Properties predicted by machine learning for real and hypothetical materials (not simulated directly)

compound	space group	system	method	remark	result
Mg4CoGe2Rh3Au3	Pm	-	ML-r2SCAN	-	Debye temperature TD 303 K
Ba2 S2 Se1 Sr2 Te1	#166	-	ML-r²SCAN+rVV10	-	effective hole mass along the crystallographic c axis 2.09 m0
amorphous Si68Al24Na8 oxide	-	-	ML-r²SCAN with HSE06's shift	a learned potential made the glass; this method failed a lab check	optical constant n at 633 nm 1.493
Ni1 Rh3 S6	#146	-	ML-r2SCAN	-	σ_abs/V for a small spherical nanoparticle in water at λ = 400–700 nm 11.7 μm²/μm³
Ac1 Co1 F1 S2	#129	-	ML-r²SCAN with spin–orbit coupling	-	SOC-corrected r2SCAN band gap 0.30 eV
Au1 Nb2 Sb2 Si2	#14	-	ML-r2SCAN	-	total DOS at the Fermi energy calculated with SOC 0.348 per eV per atom
Ba1 In2 Rh2	#12	-	ML-r2SCAN	-	σ_abs/V for a small spherical nanoparticle in water at λ = 700–1350 nm 5.34 μm²/μm³
In1 Ru6 Sn1	#123	-	ML-r2SCAN	-	interband part of Im ε(ω) at a photon energy of 0.75 eV 69
Sr4LaGdRu2O12	P63/m	-	ML-r2SCAN	-	energy gain of the FM state over the most stable alternative spin configuration -18 meV per magnetic atom
NiCuBa2	P4/mmm	-	ML-r2SCAN	-	resistivity × MFP along the best axis 15.5 ×10⁻¹⁶ Ω m²
Fe8 Rh1 Si4 Zn3	#225	-	ML-r2SCAN	-	interband part of Im ε(ω) at a photon energy of 1 eV 35.8
Ni4B3 in contact with GaN(0001)	-	-	ML-r²SCAN with HSE06 band edges	this method failed a lab check	p-type SBH 1.93 eV
Ba6 Mg2 N1	#225	-	ML-r2SCAN	-	AU 0.76
Al1 O6 Pt1 Sc2	#146	-	ML-r²SCAN+U	-	Debye temperature θD from the average phonon frequency 733 K
Cu4 Mg2 Sc1	#136	-	ML-r2SCAN	-	interband part of Im ε(ω) at a photon energy of 5 eV 5.41
As3 Ca2 Pt4 Sn1	#115	-	ML-r2SCAN	-	interband part of Im ε(ω) at a photon energy of 5 eV 7.31
Al2 K2 O7 Sb2	#164	-	ML-r2SCAN	-	hole density-of-states effective mass 9.4 m0
Mn6 O12 Rb1	#2	at 300 kelvin	ML-r2SCAN	-	κ_lat (grain size 100 nm) 5.8 W/(m·K)
Bi2 Cs4 Hf1 Te2 Zn1	#49	-	ML-r2SCAN	-	estimated Eg (direct) 1.38 eV
Os1 Sb1 Se1	#14	-	ML-r2SCAN	-	Debye sound velocity vD 3.36 km/s
Mg3 Sr2 Zn1	#69	-	ML-r2SCAN	-	spectral reflectance R(λ) at 633 nm 77.0 %
B20 F2 H10 N2 O2	#2	-	ML-r²SCAN+rVV10	-	estimated V(dE_g/dV) 0.56 eV
BaAgTaS4	P-1	-	ML-r²SCAN+rVV10 shifted to the HSE06 gap	-	c-axis refractive index at 589 nm 2.62
Nb1 Rh2 Ru4 Ti5	#215	-	ML-r2SCAN	-	Debye temperature TD 455 K